HgAuF3 (space group Pca21) by ML-HSE06 → predicted energy band gap 1.27 eV
Pa-3 PdSb2(111) on Fm-3m Cs2TeCl6(111) by ML-r2SCAN+rVV10 with HSE06 band edges (remark: this method failed a lab check) → electron Schottky barrier 0.71 eV
hexagonal MgSb4Se8Zn (space group No. 187), Se on the Mg site by ML-r2SCAN with HSE06 band edges (remark: further charges may be stable) → (−/0) defect level above the top of the valence band 0.55 eV
amorphous Nb52Pb48 oxide by ML-r2SCAN+rVV10 (remark: a learned potential made the glass) → formation energy -2.35 eV/atom
orthorhombic F9HfTl5 (space group No. 26) by ML-r²SCAN → electronic dielectric constant 3.25
Zn0.8125Cd0.1875S0.125Te0.875/MgSe on InP(110) by ML-HSE06 + spin-orbit coupling (remark: this method failed a lab check) → band offset VBM(Zn0.8125Cd0.1875S0.125Te0.875) − VBM(MgSe) 1.90 eV
Sc13Zn15GaNi7 (space group P2/m) by ML-r2SCAN+rVV10 → bulk modulus K 99 GPa
PbCl2-type strontium difluoride (101) by ML-r2SCAN+rVV10 → surface energy 0.75 J/m^2
amorphous Sc0.52Zr0.29Al0.19O1.645 by ML-r2SCAN with HSE06's shift (remark: a learned potential made the glass; this method failed a lab check) → predicted E_Tauc 5.35 eV
Tl3Mg gate on a-SiO2 by ML-r²SCAN (remark: a learned potential made the glass) → unrelaxed Wad 0.36 J/m^2
amorphous Ba0.81Ge0.14Si0.05O1.19 by ML-r2SCAN with HSE06's shift (remark: a learned potential made the glass; this method failed a lab check) → predicted E_Tauc 4.00 eV
monoclinic Gd2O4 (space group No. 12) by ML-r²SCAN → electronic dielectric constant 4.16
orthorhombic IrLa4Rh2 (space group No. 43) by ML-r²SCAN → formation energy from the elements -0.74 eV/atom
rhombohedral AlMoO3 (space group No. 160) by ML-r2SCANh → static dielectric constant 9.0
Sc2Se3 (space group C2/m), Mg on Sc's site by ML-r2SCAN with HSE06 band edges (remark: further charges may be stable) → (−/0) defect level above the top of the valence band 0.00 eV
MnCu2SiB2Se7 (space group I4/m), at 300 K by ML-r²SCAN → isotope-pure lattice thermal conductivity (LTC) 2.36 W/(m K)